Within ML-DFT (r2SCAN), As1 Li2 O6 Ta1 (R3) is found to have a largest shear piezoelectric strain coefficient of 10.9 pC/N.
Cu2 F9 Li1 Rb1 Y1 (C2) was studied in ML-DFT (r2SCAN), where its largest shear piezoelectric strain coefficient equals 7.5 pC/N.
Within ML-r2SCAN+rVV10 and r2SCAN, Ga2 Ge1 S1 (I4̄2d) is found to have a largest shear piezoelectric strain coefficient of 9.9 pC/N.
Within ML-DFT (r2SCAN), Ge1 S1 Se1 Sn1 (Pmn2₁) is found to have a largest shear piezoelectric strain coefficient of 20.7 pC/N.
Ta4BO12 (P1) was studied in ML-r2SCAN+U and HSE06, where its largest shear piezoelectric strain coefficient equals 25.9 pC/N.
Within ML-DFT (r2SCAN), Co2 Mn3 O8 (Pmn2₁) is found to have a largest shear piezoelectric strain coefficient of 2.08 pC/N.
CoMgSe2 (I-42d) was studied in ML-DFT (r2SCAN), where its largest shear piezoelectric strain coefficient equals 5.5 pC/N.
Within ML-r2SCAN+rVV10 and r2SCAN, ZnCuHgSe3 (C2) is found to have a largest shear piezoelectric strain coefficient of 13.5 pC/N.
Ag2 O4 Si1 Sr1 (Cm) was studied in ML-DFT (r2SCAN), where its largest shear piezoelectric strain coefficient equals 18.2 pC/N.
Within ML-DFT (r2SCAN), Al1 Mg2 Np1 O6 (R3) is found to have a largest shear piezoelectric strain coefficient of 10.7 pC/N.
Within ML-PBEsol+U, Ba5Hf2O10 (C2221) is found to have a largest shear piezoelectric strain coefficient of 5.3 pC/N.
Al1 Cd1 S3 Se1 Tl1 (Pc) was studied in ML-r2SCAN+rVV10 and r2SCAN, where its largest shear piezoelectric strain coefficient equals 18.4 pC/N.
Within ML-DFT (r2SCAN), Ge1 K16 S16 Se8 Si7 (Cm) is found to have a largest shear piezoelectric strain coefficient of 16.9 pC/N.
Ag2 Cd1 S4 Si1 (I222) was studied in ML-DFT (r2SCAN), where its largest shear piezoelectric strain coefficient equals 20.1 pC/N.
ZnIn2SiAs4 (I-42m) was studied in ML-DFT (r2SCAN), where its largest shear piezoelectric strain coefficient equals 1.66 pC/N.
KTi3O(AsO4)(As2O7)2 (Cm) was studied in ML-DFT (r2SCAN), where its largest shear piezoelectric strain coefficient equals 11.0 pC/N.
Within ML-r2SCAN+U and HSE06, Mg1 O2 Sr1 (P3₁21) is found to have a largest shear piezoelectric strain coefficient of 26.2 pC/N.
scheelite-type NaBiW₂O₈ (I4̄) was studied in ML-DFT (r2SCAN), where its largest shear piezoelectric strain coefficient equals 23.9 pC/N.
Within ML-DFT (r2SCAN), Hf2 Ni3 O7 (Imm2) is found to have a largest shear piezoelectric strain coefficient of 7.3 pC/N.
Within ML-DFT (r2SCAN), K1 Na1 O3 Se1 (Pna2₁) is found to have a largest shear piezoelectric strain coefficient of 17.8 pC/N.
Within ML-DFT (r2SCAN), Cu1 Lu3 O5 (P6̄m2) is found to have a largest shear piezoelectric strain coefficient of 2.77 pC/N.
Ge1 Li1 Na1 O3 (Pna2₁) was studied in ML-DFT (r2SCAN), where its largest shear piezoelectric strain coefficient equals 15.8 pC/N.
Within ML-DFT (r2SCAN), K1 O4 P1 Zn1 (P2₁) is found to have a largest shear piezoelectric strain coefficient of 9.5 pC/N.
Within ML-r2SCAN+rVV10 and r2SCAN, Ag3 Nb1 Se2 Te2 (Cmm2) is found to have a largest shear piezoelectric strain coefficient of 11.9 pC/N.